ML estimates (not simulated directly):

Calculations on the Al host with Mg solute at T = 450 K with ML-r2SCAN yield a grain-boundary segregation free energy ΔG$_{seg}$ of -0.3 eV.